These calculated values have been blurred a little, so none is exact

- β-Si3N4 (P63/m), Al on Si's site next to B on Si's site: approximate HSE06 transition level above valence band (-1/-2) 1.5 eV
- α-alumina, C$_{\mathrm{O}}$-C$_{\mathrm{O}}$: approximate HSE06 (remark: C_O–C_O(-4) may not be converged; a level of C_O–C_O may be missing) transition level above valence band (-2/-4) 6.4 eV